Estimates from a network trained on simulations (not calculations)

* AgZnSe2 (P-4m2): ML-r²SCAN+rVV10 bulk modulus B0 62 GPa
* CuV2O6 (C2/m): ML-r²SCAN+U+rVV10 bulk modulus B0 78 GPa
* La4Cu3Si3HAs (P3m1): ML-r2SCAN meta-GGA bulk modulus B0 82 GPa
* Cu3Co3Se8 (R-3m): ML-r2SCAN meta-GGA bulk modulus B0 96 GPa
* K4BaCd2B6H14 (C2): ML-r2SCAN meta-GGA bulk modulus B0 17.5 GPa
* Ho8Ta7SbS32 (C2/m): ML-r2SCAN meta-GGA bulk modulus B0 31.2 GPa
* Sc21O23 (P1): ML-r²SCAN+U bulk modulus B0 174 GPa
* Sc2Mg7N (P-3m1): ML-r2SCAN meta-GGA bulk modulus B0 53 GPa
* K8Zn4Ge2BiH20 (I212121): ML-r2SCAN meta-GGA bulk modulus B0 17.2 GPa
* RuIrSn6 (C2221): ML-r2SCAN meta-GGA bulk modulus B0 103 GPa
* Mg4Sb2O9 (P-3c1): ML-r²SCAN+rVV10 bulk modulus B0 161 GPa
* Li5TaSi8Pd3Rh3 (Fm-3m): ML-r2SCAN meta-GGA bulk modulus B0 145 GPa